ML-r2SCAN gives a rhodium monoboride(011) slab [Cmcm, #63] a ΔE_O* (r2SCAN) of -0.75 eV. ML-r2SCAN+rVV10 gives a stack of two BiS₂O₅(OH) monolayers (remark: this method failed a lab check) an interlayer separation energy of 0.319 J/m². ML-r2SCAN predicts that AgF₇Y₂ [R-3m, #166] has a hole effective mass mh* of 14.7 m0. ML-r2SCAN gives Zn3Ga4 [C2/m] a ΔHf of 0.09 eV atom⁻¹. ML-r2SCAN predicts that the (241) surface of Cu3CdO4 [Cmmm] (from the bulk band edges) has an IP of 4.93 eV. ML-r2SCAN gives an In₃Ir₆Pt₈(10-1) slab [P1, #1] a work function φ of 4.91 eV. ML-HSE06 gives BiNa₅O₄ [Pmmn, #59] a high-frequency dielectric constant of 3.02. ML-r2SCAN with HSE06 band edges gives SrSi on GaN(10-10) (remark: this method failed a lab check) a Schottky barrier to the conduction band of 0.81 eV.